## film of BaCO₃(001) on PdSb₂(111)
ML-r2SCAN+rVV10 results
remark: this method failed a lab check
work per unit area to separate the interface into two free surfaces: 0.57 J m-2

## film of RbTmO₂(0001) on Ba₂CaWO₆(101)
ML-r2SCAN+rVV10 results
remark: this method failed a lab check
work per unit area to separate the interface into two free surfaces: 1.24 J m-2

## film of ThP(100) on SiB₃(110)
ML-r2SCAN+rVV10 results
remark: this method failed a lab check
work per unit area to separate the interface into two free surfaces: 1.96 J m-2

## film of TiSi₂(010) (Fddd) on VIr₃(100)
ML-r2SCAN+rVV10 results
remark: this method failed a lab check
work per unit area to separate the interface into two free surfaces: 5.34 J m-2

## film of Pd(111) on cubic HfO₂(111), fit 2
ML-r2SCAN+rVV10 results
remark: this method failed a lab check
work per unit area to separate the interface into two free surfaces: 1.23 J m-2

## film of Pt(111) on LiGa(110)
ML-r2SCAN+rVV10 results
remark: this method failed a lab check
work per unit area to separate the interface into two free surfaces: 3.61 J m-2

## film of SrTl(110) on KF(100)
ML-r2SCAN+rVV10 results
remark: this method failed a lab check
work per unit area to separate the interface into two free surfaces: 0.42 J m-2

## Pm-3m ScRh3(100) on P42/mnm MgSb2O6(001), fit 2
ML-r2SCAN+rVV10 results
remark: this method failed a lab check
work per unit area to separate the interface into two free surfaces: 3.75 J m-2

## film of InNbO₄(010) on AgAlTe₂(110)
ML-r2SCAN+rVV10 results
remark: this method failed a lab check
work per unit area to separate the interface into two free surfaces: 0.80 J m-2

## Ccce AuSn4(010) on R-3m Bi(01-12), fit 4
ML-r2SCAN+rVV10 results
remark: this method failed a lab check
work per unit area to separate the interface into two free surfaces: 0.68 J m-2

## film of Sc₅Si₃(101̄0) on CaO(100)
ML-r2SCAN+rVV10 results
remark: this method failed a lab check
work per unit area to separate the interface into two free surfaces: 1.21 J m-2

## film of Pt(111) on FeSe₂(010)
ML-r2SCAN+rVV10 results
remark: this method failed a lab check
work per unit area to separate the interface into two free surfaces: 2.16 J m-2

## Im-3m Ta(110) on Pmn21 Ag3AsS4(010)
ML-r2SCAN+rVV10 results
remark: this method failed a lab check
work per unit area to separate the interface into two free surfaces: 3.83 J m-2

## Pm-3m TlBr(100) on Fm-3m HgF2(100)
ML-r2SCAN+rVV10 results
remark: this method failed a lab check
work per unit area to separate the interface into two free surfaces: 0.77 J m-2

## film of LaAsTe(001) on fcc Co(110), fit 3
ML-r2SCAN+rVV10 results
remark: this method failed a lab check
work per unit area to separate the interface into two free surfaces: 2.08 J m-2

## film of TaON(111̄) on ThN(100)
ML-r2SCAN+rVV10 results
remark: this method failed a lab check
work per unit area to separate the interface into two free surfaces: 2.22 J m-2